Estimates, from a fitted model

# ML-estimated bandgap [eV]; ML-estimated dielectric constant; ML-estimated thermal conductivity κ [W/(cm K)]; ML-estimated formation enthalpy [eV/atom]
Fe0.52Sn0.48Se is 0.58 27 0.019 -0.39
ZnO0.73S0.27 is 2.86 9 0.10 -1.6
Pb2RbCl5 is 4.35 24 0.0047 -1.5
InSr3Se4Cl (I4/mcm, No. 140) is 2.80 13 0.008 -1.9
Na2MnSi2S6 is 2.98 8 0.015 -1.1
Zn0.47Fe0.53S is 1.66 11 0.041 -0.77
CeBrO is 3.09 13 0.025 -3.3
Si0.2Sn1.8WO5 is 2.70 24 0.020 -1.9
Sm3BiS3O3 is 1.83 36 0.014 -2.6
WRuCa2O6 is 1.00 21 0.028 -2.5
Pb2Bi4CdSe9 is 0.49 100 0.0062 -0.39
Ce0.9Dy0.1O2 is 3.14 23 0.079 -3.8
Cu6H2O13Si3 is 3.25 7.1 0.032 -1.7
CaH6B1.84Ga0.16O7 (P42, No. 77) is 6.35 7.8 0.017 -1.9
Cu2Zn0.9Cd0.1GeS4 is 2.15 10 0.029 -0.58
Cr0.9Mn0.1PbO4 (P21/c, No. 14) is 1.86 21 0.015 -1.6
NiNaN is 0.72 11 0.10 -0.14
RbScNiS3 is 1.23 13 0.018 -1.5